Properties predicted by machine learning for known or invented materials (not calculations):

We ran ML-r2SCAN on ScO3 (P2_1/m) and found that its r2SCAN electronic dielectric constant is 4.23.

When CaMgSrF6 (P-31c) is calculated with ML-r2SCAN, the high-frequency dielectric constant is 1.97.

When MoWN4 (F-43m) is calculated with ML-HSE06, the high-frequency dielectric constant is 7.15.

When NiTeO4 (Cmc2_1) is calculated with ML-HSE06, the high-frequency dielectric constant is 4.02.

When CaH4C4O6 (C222_1) is calculated with ML-r2SCAN, the high-frequency dielectric constant is 2.64.

When Zr4Si2Ag5F36 (P-1) is calculated with ML-r2SCAN and HSE06, the high-frequency dielectric constant is 2.74.

When Fe4CoNiO8 (Cmc21) is calculated with ML-PBEsol+U, the high-frequency dielectric constant is 6.83.

We ran ML-PBE0 on Al2SrO4 (Cmcm) and found that its high-frequency dielectric constant is 3.23.

When BeS (I41md) is calculated with ML-r2SCAN, the r2SCAN electronic dielectric constant is 4.88.

We ran ML-r2SCAN on Ti7CrZn8N16 (P1) and found that its high-frequency dielectric constant is 7.99.

When K2C6O13 (C2/m) is calculated with ML-r2SCAN, the high-frequency dielectric constant is 2.23.

When CoCaBaN2 (C2/m) is calculated with ML-HSE06, the high-frequency dielectric constant is 6.46.

We ran ML-r2SCAN on W2CuLuO8 (P1) and found that its high-frequency dielectric constant is 5.50.

When Ir3PuRb16O16 (P1) is calculated with ML-r2SCAN and HSE06, the high-frequency dielectric constant is 3.18.

We ran ML-r2SCAN on NH4PO2F2 (Pnma) and found that its high-frequency dielectric constant is 2.14.

We ran ML-HSE06 on GaInMgF6 (P312) and found that its high-frequency dielectric constant is 2.32.